Machine-learning estimates (not simulated directly)

At the ML-DFT-r2SCAN level, monoclinic SiSn3S5 (P2_1/c, no. 14) shows a hole Fröhlich coupling constant of 1.96.
At the ML-r2SCAN+rVV10 shifted to the HSE06 gap level, hexagonal K6MnS4 (P6_3mc, no. 186) shows a long-wavelength birefringence of 0.0084.
According to ML-DFT-r2SCAN, LaFe2PC (Cmcm) has a largest spin magnetic moment in an atom-centered sphere of 2.22 Bohr magnetons.
According to ML-DFT-r2SCAN, Y2CuBBi (P63/mmc) has a universal anisotropy of 0.41.
At the ML-DFT-r2SCAN level, La3AuSnS7 (P63) shows a band-gap shift per unit pressure of 0 meV/GPa.
According to ML-DFT-r2SCAN, tetragonal WCr2 (P4/mmm, no. 123) has an imaginary dielectric function ε2 (interband only) at 2 eV of 35.2.
According to ML-r2SCAN+SOC, Se5H15B10ClO2 (P-1) has an energy separation of the spin-split conduction bands of 0.0 meV.
According to ML-DFT-r2SCAN, hexagonal CaRh3GaAl (P-6m2, no. 187) has an absorption cross section per unit volume of a small sphere in water from 700 to 1350 nm of 3.95 μm²/μm³.
According to ML-r2SCAN+U, MnP2O7 (P63/m) has a saturation magnetization of 0.160 T.
According to ML-r2SCAN+SOC, triclinic C15H8BrNO2 (P-1, no. 2) has a SOC-corrected r2SCAN band gap of 2.12 eV.
At the ML-r2SCAN+rVV10 with HSE06 band edges level, a delafossite CuCrO2(01-12)/tetragonal CuInS2(101) junction shows an electron barrier from CuInS2 into CuCrO2 of 1.53 eV.
According to ML-r2SCAN+rVV10, tetragonal CsS2 (I-42d, no. 122) has a highest longitudinal-optic mode frequency at the Brillouin zone centre of 480 cm^-1.